Estimates, from a fitted model

Table. ML-estimated energy gap [eV].
Mg₂AgIn₀.₆Ga₀.₄S₄ | 2.91
Nb₂CoNO₅ | 1.79
Li₂Yb₂GeSe₆ | 1.71
LiTaWO₆ | 3.69
SnH₅CI₂.₅Br₀.₅N₂ | 1.69
Ir₂GeO₄ (Pnma) | 1.76
HfS₀.₅Se₁.₅ | 1.34
EuTe₀.₇₅Se₀.₂₅ | 2.04